Surrogate-model predictions

Task: estimate the ML-predicted r2SCAN+rVV10 result for Tl2PtCl6(110) covered by ScAlN2(110) [wurtzite (10-10)].
Answer: work of separation 0.73 J m-2